Estimates, from a fitted model

Columns: ML-estimated high-frequency permittivity; ML-estimated volume per atom [Å³]
Li₃NdSb₂: 11.8, 22
Si0.6Sn0.4F4: 1.85, 13.8
GaTl₀.₁₅Cu₀.₈₅S₂: 6.5, 19.5
Gd₀.₉Tb₀.₁Ni₂O₅: 7.3, 11.0
Sr₂SiGeN₄: 4.72, 13.8
Al0.64In0.1222Te0.0078Ga0.23Sb: 11.3, 29
Gd₀.₃Eu₀.₇H₁₈I₃O₉: 2.85, 12.7
Sr₅Si₂F₁₈: 1.99, 13.9